Values estimated by a neural network (not simulated directly)

## MgScCaLa (F-43m, cubic)
ML-r2SCAN meta-GGA results
σ_abs/V for a small spherical nanoparticle in water at λ = 400–700 nm: 26.8 μm²/μm³

## MgIN (P4/nmm, tetragonal)
ML-r2SCAN shifted to the HSE06 gap + SOC results
n_∞: 2.12

## Ge2SeS3 (Pm, monoclinic)
ML-r2SCAN+rVV10 shifted to the HSE06 gap results
n_∞: 2.41

## MoO2(100)–Cd(0001) interface
ML-r2SCAN+rVV10 results
interfacial distance: 2.28 Å